Estimates from a network trained on simulations (not calculations)

crystal, symmetry, functional, estimated band gap [eV]
CaLa4Ru2, P21/m, ML-r²SCAN, 0.00
Sc6RuIn2, P-62m, ML-r²SCAN, 0.00
Rb2ZnSnSe4, I-42m, ML-r2SCAN+rVV10, 2.16
Al2(CO3)3, R3, ML-r2SCAN+U, 6.15